Estimated by a model fitted to DFT

## I4/mcm Ir3Si(001) on Fm-3m PbTe(100)
ML-predicted r2SCAN+rVV10 results
remark: this method failed a lab check: work of separation
work of separation W_sep: 2.17 J/m²

## P63/mmc SrCuAs(0001) on P63/mmc Li3P(10-10)
ML-predicted r2SCAN+rVV10 results
work of separation W_sep: 1.15 J/m²

## Pm-3m HfRu(100) on Cmc21 WP2(010)
ML-predicted r2SCAN+rVV10 results
work of separation W_sep: 4.17 J/m²

## P-6m2 MoP(10-11) on R-3m PtCoO2(01-12)
ML-predicted r2SCAN+rVV10 results
work of separation W_sep: 2.63 J/m²